Surrogate-model predictions

Fm-3m Yb (110) deposited on P4mm BaTiO3 (100) was studied in ML-predicted r2SCAN+rVV10 (remark: this method failed a lab check: work of separation), where its work of separation per unit area equals 2.35 J m-2. Within ML-predicted r2SCAN+rVV10, Pm-3n V3Ge (100) deposited on P6_3/mmc Ti3Al (10-10) is found to have a work of separation per unit area of 4.46 J m-2. Cmcm SrSn (010) deposited on R-3m Cs2O (0001) was studied in ML-predicted r2SCAN+rVV10 (remark: this method failed a lab check: work of separation), where its work of separation per unit area equals 0.2 J m-2. I4/mmm In(101) on Fm-3m LaBi(100) was studied in ML-predicted r2SCAN+rVV10, where its work of separation per unit area equals 0.89 J m-2. Pm-3m Sr3SnO(110) on Fm-3m LiI(110) was studied in ML-predicted r2SCAN+rVV10 (remark: this method failed a lab check: work of separation), where its work of separation per unit area equals 0.59 J m-2. Within ML-predicted r2SCAN+rVV10, I-43d Y2C3 (100) deposited on P4/nmm LaSF (101) (remark: this method failed a lab check: work of separation) is found to have a work of separation per unit area of 1.55 J m-2. Within ML-predicted r2SCAN+rVV10, Pm-3m TiRe(110) on Fm-3m HgF2(110) (remark: this method failed a lab check: work of separation) is found to have a work of separation per unit area of 4.25 J m-2. I4/m Ti4O5 (001) deposited on Fm-3m NaF (100) was studied in ML-predicted r2SCAN+rVV10 (remark: this method failed a lab check: work of separation), where its work of separation per unit area equals 0.88 J m-2. Within ML-predicted r2SCAN+rVV10, Pnma ZrGe (110) deposited on P4_12_12 MgAs4 (101) (remark: this method failed a lab check: work of separation) is found to have a work of separation per unit area of 1.32 J m-2. SrO (001) (rock salt structure) covered by Cu (111) was studied in ML-predicted r2SCAN+rVV10 (remark: this method failed a lab check: a work of adhesion's change between two substrates), where its interface separation energy equals 0.9 J m-2. Within ML-predicted r2SCAN+rVV10, Fm-3m ThN (100) deposited on Fm-3m Ir (111) is found to have a work of separation per unit area of 3.69 J m-2. Within ML-predicted r2SCAN+rVV10, Im-3m Cr (100) deposited on Fm-3m Cs2TeBr6 (100) (remark: this method failed a lab check: work of separation) is found to have a work of separation per unit area of 0.36 J m-2. Within ML-predicted r2SCAN+rVV10, Im-3m Na (110) deposited on C2/c Pd5B2 (100) is found to have a work of separation per unit area of 1.81 J m-2. Within ML-predicted r2SCAN+rVV10, Pm-3m VTc(100) on Fm-3m Cu(110) is found to have a work of separation per unit area of 3.88 J m-2. P-3m1 Sb2Te (0001) deposited on Cmce Ga (100) was studied in ML-predicted r2SCAN+rVV10, where its work of separation per unit area equals 0.65 J m-2. Im-3m Ta (110) deposited on Fm-3m GeTe (100) was studied in ML-predicted r2SCAN+rVV10 (remark: this method failed a lab check: work of separation), where its work of separation per unit area equals 3.05 J m-2. P4/mmm MnGa (001) deposited on P4_2/mnm MoO2 (100) was studied in ML-predicted r2SCAN+rVV10, where its work of separation per unit area equals 2.86 J m-2. MgWO4 (−111) (wolframite structure) covered by Zn (0001) was studied in ML-predicted r2SCAN+rVV10 (remark: this method failed a lab check: a work of adhesion's change between two substrates), where its interface separation energy equals 0.38 J m-2. Im-3m W (111) deposited on P4/mmm CoPt (001) was studied in ML-predicted r2SCAN+rVV10, where its work of separation per unit area equals 5.18 J m-2. P6/mmm NbB2 (10-11) deposited on P-31c Ti6O (0001) was studied in ML-predicted r2SCAN+rVV10, where its work of separation per unit area equals 4.35 J m-2. P6_3/mcm Hf5Al3N (10-10) deposited on I4/mcm Mo2B (001) was studied in ML-predicted r2SCAN+rVV10, where its work of separation per unit area equals 4.4 J m-2. Within ML-predicted r2SCAN+rVV10, Pnma Pt2Ge3 (100) deposited on P2_1/c SrBiO3 (011) (remark: this method failed a lab check: work of separation) is found to have a work of separation per unit area of 1.58 J m-2. Within ML-predicted r2SCAN+rVV10, F-43m TmNiSb (100) deposited on P4_2/mnm TiO2 (100) is found to have a work of separation per unit area of 1.48 J m-2. Within ML-predicted r2SCAN+rVV10, R-3m LaCuO2 (01-12) deposited on P4_32_12 Cu2S (101) is found to have a work of separation per unit area of 0.71 J m-2. Fm-3m YP (100) deposited on P6_3/mmc Ti3AlC2 (0001) was studied in ML-predicted r2SCAN+rVV10, where its work of separation per unit area equals 2.54 J m-2. Fm-3m Rh (110) deposited on I4_1/a BaMoO4 (112) was studied in ML-predicted r2SCAN+rVV10 (remark: this method failed a lab check: work of separation), where its work of separation per unit area equals 1.17 J m-2. P6222 NbSi2(10-10) on R-3c Ni3C(01-12) was studied in ML-predicted r2SCAN+rVV10, where its work of separation per unit area equals 4.53 J m-2. P4/mbm Nb3Si2 (110) deposited on Fm-3m VN (100) was studied in ML-predicted r2SCAN+rVV10, where its work of separation per unit area equals 2.82 J m-2. Within ML-predicted r2SCAN+rVV10, ZrC (110) (rock salt structure) covered by Al (001) (remark: this method has passed no lab check, and failed one on pairs that react) is found to have an interface separation energy of 4.06 J m-2. P6_3/mmc Ti3SiC2 (0001) deposited on Pmmn Cu3Sn (100) was studied in ML-predicted r2SCAN+rVV10, where its work of separation per unit area equals 3.59 J m-2. Cmcm ZrGe2(010) on F-43m InP(110) was studied in ML-predicted r2SCAN+rVV10 (remark: this method failed a lab check: work of separation), where its work of separation per unit area equals 1.54 J m-2. Within ML-predicted r2SCAN+rVV10, Fddd TiGe2 (111) deposited on Pnma Ni3B (001) is found to have a work of separation per unit area of 3.64 J m-2.